compound  symmetry  method  νd
BaCrF₆ (barium chromium fluoride)  C2/m  ML-r2SCAN+U shifted to the HSE06 gap  31.7
Mn₃GaO₆ (manganese gallium oxide)  Ia3̄  ML-r2SCAN shifted to the HSE06 gap  13.4
MgBeSe2  I-42d  ML-r2SCAN+rVV10 shifted to the HSE06 gap  21.1
AcAg(SO4)2  P-3m1  ML-r2SCAN shifted to the HSE06 gap  73
CoAlF₆ (cobalt aluminum fluoride)  R3̄  ML-r2SCAN shifted to the HSE06 gap  33.0
K₂AsOF₅  P1  ML-r2SCAN+rVV10 shifted to the HSE06 gap  80
BaGa₂O₄ (barium gallium oxide)  P6₃  ML-r2SCAN shifted to the HSE06 gap  42.6
C₂H₈N₄O₄S  P1  ML-r2SCAN+rVV10 shifted to the HSE06 gap  44.3
Cs3SI  Pm-3m  ML-r2SCAN shifted to the HSE06 gap  13.0
CuCa₁₄ZnO₁₆ (copper calcium zinc oxide)  P4/mmm  ML-r2SCAN shifted to the HSE06 gap  30.7
PbBe₃Ca₂Rb₂F₁₄  R3̄m  ML-r2SCAN shifted to the HSE06 gap  69
C₁₁H₁₆N₂O₃  P1̄  ML-r2SCAN+rVV10 shifted to the HSE06 gap  33.8